Properties predicted by machine learning for real and hypothetical materials (not first-principles results).

Formula, Space group, Method, Remark, Highest zone-center phonon [cm-1]
Ta3O7F, "Cm, no. 8", ML-r²SCAN, without LO-TO splitting, 937
Sr3Ca3Rh23, P1, ML-r²SCAN, without LO-TO splitting, 275
PdIn2, Fm-3m, ML-r²SCAN, without LO-TO splitting, 145
ZrVO4, P2/c, ML-r2SCAN+U, without LO-TO splitting, 785
TiCu2O3, "C2/m, no. 12", ML-r²SCAN, without LO-TO splitting, 734
CaAu2In, Fm-3m, ML-r²SCAN, without LO-TO splitting, 175
BaAg2SnSe4, I222, ML-r2SCAN+rVV10, without LO-TO splitting, 241
SrGeO2, "P21/m, no. 11", ML-r²SCAN, without LO-TO splitting, 704
TlGeAsO6, "P-31c, no. 163", ML-r2SCAN+rVV10, without LO-TO splitting, 747
Fe2Mn2P3, "C2/c, no. 15", ML-r²SCAN, without LO-TO splitting, 427
nickel dihydroxide (Ni(OH)2), "Cm, no. 8", ML-r²SCAN, without LO-TO splitting, 3656
ordered ZrCd6Te4Se3.5S1.5, "Cc, no. 9", ML-r2SCAN+rVV10, without LO-TO splitting, 343
stannite SnBeCu2S4, -, ML-r2SCAN+rVV10, without LO-TO splitting, 542
Ga2SiNiAs2Se2, "R3, no. 146", ML-r²SCAN, without LO-TO splitting, 420
ordered Ba0.5Sr0.5B2W4O12, "P-3, no. 147", ML-r2SCANh, without LO-TO splitting, 1226
V4Ba4Se11, "C2, no. 5", ML-r²SCAN, without LO-TO splitting, 368
CsScO2, R-3m, ML-r²SCAN, without LO-TO splitting, 518
CaZr6Ga8Ag2Pd4, C2/m, ML-r²SCAN, without LO-TO splitting, 263
SnHg2Se4, "I-4, no. 82", ML-r2SCANh, without LO-TO splitting, 232
trilithium hexahydroaluminate (Li3AlH6), "P21/c, no. 14", ML-r²SCAN, without LO-TO splitting, 1655
Cu2Ge2AsP3, P-31m, ML-r²SCAN, without LO-TO splitting, 365
ordered Sn0.5Ge0.5OF2, "P-1, no. 2", ML-r²SCAN, without LO-TO splitting, 826
Cs8HBr4Cl3, "R-3m, no. 166", ML-r2SCAN+rVV10, without LO-TO splitting, 303
Ca3SO10Te2, "P21, no. 4", ML-r²SCAN, without LO-TO splitting, 1093
HgSbP, "P3m1, no. 156", ML-r2SCAN+rVV10, without LO-TO splitting, 303
SnMgAs2, "I-42d, no. 122", ML-r2SCAN+rVV10, without LO-TO splitting, 293
C4H14F2N2O10P2Zr2, P-1, ML-r2SCAN+rVV10, without LO-TO splitting, 3424
Be3GeSeS4, "I-4, no. 82", ML-HSEsol, without LO-TO splitting, 614
VTaMg2O6, "R3, no. 146", ML-r2SCAN+U, without LO-TO splitting, 787
In4HgAs4Te, "R3m, no. 160", ML-r2SCAN+rVV10, without LO-TO splitting, 224
CdBiO2Br, "I4/mmm, no. 139", ML-r²SCAN, without LO-TO splitting, 533
Hf3SbAs3O16, Pc, ML-r²SCAN, without LO-TO splitting, 971